Values estimated by a neural network for known or invented materials (not first-principles results)

Compound, Symmetry, Case, Theory, Remark, ΔEf of the defect at midgap under optimal growth conditions for its formation [eV]
gallium mononitride, "P6_3mc, no. 186", interstitial hydrogen, "an ML model of the study of a defect (r2SCAN, against HSE06's band edges)", further charges may be stable, 2.0